At the ML-r2SCAN meta-GGA level, the Sr-Mg-Zn compound SrMg₂Zn₃ in P6₃/mmc, No. 194 shows a product of bulk resistivity and mean free path (ρ0λ) along the optimal axis of 13.3 ×10⁻¹⁶ Ω m². According to ML-r2SCAN meta-GGA, KTb2AgS4 in Cmcm has a F_vib including zero-point energy at 200 K of 3.9 meV atom⁻¹.